Machine-learning estimates, not calculations

orthorhombic W2C(010) grown on hexagonal NiAs(10-10) | ML-r2SCAN+rVV10 | interfacial work of separation: 2.91 J/m2
cubic CuI(100) grown on cubic CdS(100) | ML-r2SCAN+rVV10 | interfacial work of separation: 1.21 J/m2
cubic Cu3Au(100) grown on cubic Li(110) | ML-r2SCAN+rVV10 | interfacial work of separation: 2.27 J/m2
SnSe(010) (Cmcm) grown on orthorhombic PdP2O6(010) | ML-r2SCAN+rVV10 | interfacial work of separation: 0.52 J/m2
tetragonal PtS(112) grown on orthorhombic Zn2PN3(100) | ML-r2SCAN+rVV10 | interfacial work of separation: 0.96 J/m2
hexagonal Y5Si3(10-10) grown on rhombohedral LiPb(01-12) | ML-r2SCAN+rVV10 | interfacial work of separation: 1.76 J/m2
cubic InTe(110) grown on cubic ZrO2(110) | ML-r2SCAN+rVV10 (remark: this method failed a lab check: work of separation) | interfacial work of separation: 0.89 J/m2
cubic YPd3(111) grown on hexagonal Ti(0001) | ML-r2SCAN+rVV10 | interfacial work of separation: 4.14 J/m2
tetragonal TiAlN2(001) [rock salt (100)] grown on cubic Fe3O4(100) | ML-r2SCAN+rVV10 | interfacial work of separation: 3.72 J/m2
rhombohedral Y2C(0001) grown on trigonal InSiTe3(0001) | ML-r2SCAN+rVV10 (remark: this method failed a lab check: work of separation) | interfacial work of separation: 1.91 J/m2
Pm-3m BaMoO3(100) on Pnnm InS(100) | ML-r2SCAN+rVV10 (remark: this method failed a lab check: work of separation) | interfacial work of separation: 0.99 J/m2
hexagonal Ni3N(11-21) grown on hexagonal ScB2(10-11) | ML-r2SCAN+rVV10 | interfacial work of separation: 3.74 J/m2
hexagonal Nb4AlC3(0001) grown on cubic SrPd2(100) | ML-r2SCAN+rVV10 | interfacial work of separation: 3.2 J/m2
tetragonal MnPt(001) grown on hexagonal Tc(0001) | ML-r2SCAN+rVV10 | interfacial work of separation: 4.59 J/m2
cubic ThN(100) grown on tetragonal TiSb2(110) | ML-r2SCAN+rVV10 | interfacial work of separation: 1.63 J/m2
cubic RuAl(100) grown on tetragonal Ti5Si4(101) | ML-r2SCAN+rVV10 | interfacial work of separation: 6.08 J/m2